Compound; Functional; Remark; n-type SBH [eV]
film of VPt on AlN(10-10); ML-r²SCAN with HSE06 band edges; this method failed a lab check; 2.85
film of TaRh3 on AlSb(001); ML-r²SCAN with HSE06 band edges; this method failed a lab check; 1.09